Neural-network predictions for known or invented materials.

| crystal | space group | theory | reflectance at the local minimum of the reflection spectrum [%] |
|---|---|---|---|
| SrNiRhGe2 | P4/nmm | ML-r²SCAN | 43.0 |
| Y3Al3Si3Ag9Au4 | Pnnm | ML-r²SCAN | 47.3 |
| Ca2La2Zn5P | I4/mmm | ML-r²SCAN | 51.2 |
| Sc3ZrTa3N8 | R-3m | ML-r²SCAN | 13.6 |
| Ca2Y2NiB25 | Fmm2 | ML-r²SCAN | 24.1 |
| Ca2Y3Ge3 | P63/mcm | ML-r²SCAN | 42.8 |
| Y2AgIn3 | Fmmm | ML-r²SCAN | 45.7 |
| Rh2Ru5GePt2 | P1 | ML-r²SCAN | 69.6 |
| Ba6Al5Ge5 | P-4n2 | ML-r²SCAN | 42.1 |
| Ba3Cu2Sb4 | C2/m | ML-r2SCAN+rVV10 | 37.9 |
| LaPtCu | P-6m2 | ML-r²SCAN | 42.7 |
| Sr2SmZn9Ga14Au2 | I4/mmm | ML-r²SCAN | 66.3 |
| ZrTi2Ir2In3 | Amm2 | ML-r²SCAN | 50.0 |
| IrHfMg4Si2 | P-6m2 | ML-r²SCAN | 44.2 |
| CrZn3P4 | Pca21 | ML-r2SCAN+rVV10 | 35.9 |
| Y5RuZn4 | P4/mmm | ML-r²SCAN | 43.9 |